However they are worded, all statements below give machine-learned estimates of the named method's results, not calculations or measurements. Some random noise has been added.

Applied to Sb(0001) on A-type sesquioxide-type La2O3(0001) with 1.2e15 atoms/cm² of F where the two meet (remark: this method failed a lab check: a work of adhesion's change between two substrates), estimated r2SCAN+rVV10 gives the relaxed separation energy per unit area as about 0.67 J/m².
For the work of separation for Cr(110) on VC(001) (rock salt structure) with 1.0e15 atoms/cm² of S where the two meet (remark: not checked against measurements), the estimated r2SCAN value is about 0.5 J/m2.
Using estimated r2SCAN, we find that the work of separation for the Bi(0001)/Fe2P-type Pd2Si(10-11) interface after the addition of S at a coverage of 1.12 ML (remark: not checked against measurements) is 0.0 J/m2.
For W(110)/Ta-ended tungsten carbide-type TaN(0001) with a sheet density of 1.0e15 H atoms per cm² between film and substrate (remark: this method has passed no lab check, and failed one on pairs that react), the estimated r2SCAN+rVV10 relaxed separation work (lower of the values for leaving the impurity on the film or on the substrate) is about 4.25 J/m2.
The short answer is that the estimated r2SCAN+rVV10 work of adhesion (energy per area to part the interface into relaxed surfaces, leaving the impurity where the energy is lower) for the Pd(111)/baddeleyite-type ZrO2(-111) boundary decorated with an amount of S equivalent to 0.16 ML (remark: this method failed a lab check: a work of adhesion's change between two substrates) is 0.9 J/m².
The interfacial work of separation (both surfaces relaxed, impurity retained by the one that binds it more strongly) that estimated r2SCAN+rVV10 assigns to a layer of Cu(111) on a substrate of Hf-ended HfB2(0001) (aluminium diboride structure) with 1.0e15 atoms/cm² of Mn sandwiched between them (remark: this method has passed no lab check, and failed one on pairs that react) is about 3.3 J/m².
For a system consisting of TiB(101) (FeB structure) coated with Cr(110), with an amount of C equivalent to 0.17 ML at the boundary (remark: this method has passed no lab check, and failed one on pairs that react), the estimated r2SCAN+rVV10 interfacial work of separation is 3.7 J/m2.
